| crystal | space group | system | method | result |
|---|---|---|---|---|
| Ba2Ag6Ga3 | P-62m | (0001) surface | ML-RPBE | DFT (RPBE) adsorption energy for H* -0.14 eV |
| Ir3Sb | P4/mmm | (110) face | an ML model of the study of adsorption in HSE06 (starting from r²SCAN's structures) | Ead of O using HSE06 0.87 eV |
| ZrTiCu2Al2 | I-42d | (100) surface | ML-BEEF-vdW, on RPBE's structures | E_ads(O) from BEEF-vdW -2.70 eV |
| Hf5ZnN6 | C2/m | (11-2) face | ML-RPBE | DFT (RPBE) adsorption energy for C* 2.78 eV |
| Ir9NiTi2 | P4/mmm | (104) face | an ML model of the study of adsorption in HSE06+D4 (starting from r²SCAN's structures) | ΔE_ads(CO) at the HSE06-D4 level -2.56 eV |
| Hf8MnTe6 | Pmmn | (001) face | ML-r2SCAN | ΔE_SH* (r2SCAN) -1.38 eV |
| SnCu24CdAl9As5 | I-42m | (310) face | ML-RPBE | DFT (RPBE) adsorption energy for H* -0.26 eV |
| SnAsS | P213 | (100) surface | ML-r2SCAN | ΔE_CO* (r2SCAN) -0.19 eV |
| Sc2PbP | Cmcm | (010) surface | ML-r2SCAN | ΔE_CO* (r2SCAN) -1.08 eV |
| Rb3Y3Hf2Pt2S14 | Cm | (110) surface | an ML model of the study of adsorption in HSE06+D4 (starting from r²SCAN's structures) | energy change on hydrogen adsorption using the HSE06 hybrid functional with Grimme's D4 dispersion 0.03 eV |
| Sc2BS | R-3m | (01-12) face | ML-RPBE | DFT (RPBE) adsorption energy for H* -0.82 eV |
| SnAl3Y2 | Pmm2 | (111) face | an ML model of the study of adsorption in HSE06 (starting from r²SCAN's structures) | Ead of Cl using HSE06 -2.04 eV |
| Fe2Ca3O6 | I4/mmm | (001) face | ML-RPBE | DFT (RPBE) adsorption energy for O* 2.44 eV |
| Ni15O16 | R-3m | (10-14) face | ML-BEEF-vdW, on RPBE's structures | E_ads(H) from BEEF-vdW -0.83 eV |
| YNaTe2 | R-3m | (02-21) face | ML-RPBE | RPBE-calculated adsorption energy E_ads for CO -0.40 eV |
| Fe3Sb4 | P4/mmm | (001) face | ML-RPBE | RPBE-calculated adsorption energy E_ads for OH 0.45 eV |
| MoNiCa2O6 | Fm-3m | (111) face | an ML model of the study of adsorption in HSE06+D4 (starting from r²SCAN+rVV10's structures) | ΔE_ads(HCOO) at the HSE06-D4 level -1.30 eV |
| NaKSe2 | P-421m | (201) face | an ML model of the study of adsorption in HSE06+D4 (starting from r²SCAN+rVV10's structures) | ΔE_ads(CO) at the HSE06-D4 level -0.38 eV |
| SrGeN2 | Cmce | (010) face | an ML model of the study of adsorption in HSE06+D4 (starting from r²SCAN+rVV10's structures) | ΔE_ads(CO) at the HSE06-D4 level -0.89 eV |
| Cu7In3Ca14Ge16 | C2/m | (10-1) face | an ML model of the study of adsorption in HSE06 (starting from r²SCAN's structures) | Ead of O using HSE06 -1.04 eV |
| LaIrZr | Pnma | (210) face | ML-r2SCAN | ΔE_NH2* (r2SCAN) -1.50 eV |
| In4PtLi | I4/mcm | (102) face | ML-RPBE | DFT (RPBE) adsorption energy for H* 0.04 eV |
| HfCuBa2Se5 | Cmc21 | (100) face | ML-RPBE | DFT (RPBE) adsorption energy for H* -0.06 eV |
| TaBSb3TeS3 | P2 | (011) face | ML-RPBE | DFT (RPBE) adsorption energy for O* 0.09 eV |